Estimated by a model fitted to DFT

formula  theory  work per unit area to separate the interface into two free surfaces [J m-2]
Sr3SnO (100) with a MoP (10-10) overlayer  ML-estimated r²SCAN+rVV10  2.11
P63/mmc Ru(0001) on P213 RhSi(100)  ML-estimated r²SCAN+rVV10  4.14